# A fitted model's guesses

Zn2AlO2N [Cmc21, orthorhombic] by ML-hybrid DFT (HSE06) -> ΔHf -1.6 eV atom⁻¹
Ba2YSb3S8 [P21/m] by ML-r²SCAN+rVV10 -> ΔHf -1.4 eV atom⁻¹
Y6C2N [C2/m, monoclinic] by ML-r²SCAN+D4 -> ΔHf -0.7 eV atom⁻¹
Be2Ge4N2O7 [Cmc21, orthorhombic] by ML-SCAN -> ΔHf -1.7 eV atom⁻¹
Sc2Ga3 [P4/mmm, tetragonal] by ML-DFT (r2SCAN) -> ΔHf -0.6 eV atom⁻¹
Rb2TlYF6 [P21/c] by ML-DFT (r2SCAN) -> ΔHf -3.3 eV atom⁻¹
Zr2VCrGe [Pmm2, orthorhombic] by ML-DFT (r2SCAN) -> ΔHf -0.3 eV atom⁻¹
BaTl3C2P [C2/c, monoclinic] by ML-DFT (r2SCAN) -> ΔHf -0.2 eV atom⁻¹
K2FeI2F2 [P21] by ML-r²SCAN+U+rVV10 -> ΔHf -2.0 eV atom⁻¹
Y9Zr3Si16Ni4Ge [C2/m] by ML-DFT (r2SCAN) -> ΔHf -0.9 eV atom⁻¹
Sr3B2Te6 [R-3c, rhombohedral] by ML-hybrid DFT (HSE06) -> ΔHf -1.0 eV atom⁻¹
Y3ZrNb15Ir4Rh3 [P-1, triclinic] by ML-DFT (r2SCAN) -> ΔHf -0.4 eV atom⁻¹